ML estimates for possibly hypothetical materials.

S0.66Se0.28Ge0.06 glass was studied in ML-r2SCAN+rVV10 (remark: a learned potential made the glass), where its E-modulus equals 10.6 GPa. A H interstitial defect (H_i) in MoSSe in No. 160 was studied in ML-DD-RSH-CAM (remark: further charges may be stable), where its trap level Et − Ev (0/-) equals 1.21 eV. Within ML-r2SCAN, Mg3IrO6 in R-3 is found to have a predicted energy band gap of 0.85 eV. Within ML-r2SCAN+U, BiNi3O6 in No. 19 is found to have a plasma energy ħω_p of 0.59 eV. Hf3NiSb7 in No. 62 was studied in ML-r2SCAN, quasi-harmonic to first order, where its r2SCAN-calculated average linear thermal expansivity at T = 300 K equals 11.1 ppm/°C. Ca2ZnH10C8I10N6 in No. 2 was studied in ML-r2SCAN+rVV10, where its average electron effective mass equals 2.9 mₑ. Within ML-r2SCAN, a-SiO2/a-HfO2 (oxide layer: 50% Ca + 50% P) (remark: a learned potential made the glass; this method failed a lab check; the HfO2 is largely crystalline) is found to have a threshold voltage shift ΔVth of -0.561 V. Hf on Ti's site in MgTiO3 in R-3 was studied in ML-DD-RSH-CAM (remark: further charges may be stable), where its trap level Et − Ev (0/-) equals 6.12 eV. Within ML-r2SCAN+rVV10, Cs4Y3Pa2CuS12 in P1 (remark: without LO-TO splitting) is found to have a highest-frequency Γ mode without LO–TO splitting of 349 cm-1. Hf3N2AuZn3 in P-62m was studied in ML-r2SCAN, where its shear modulus G equals 85 GPa. Within ML-r2SCAN+rVV10 with HSE06 band edges, CuAu(101) in contact with ilmenite-type MgTiO3(0001) is found to have an n-SBH of 2.48 eV. Within ML-r2SCAN with HSE06 band edges, the LaCu2/InP(001) metal-semiconductor junction (remark: this method failed a lab check) is found to have an n-SBH of 0.00 eV.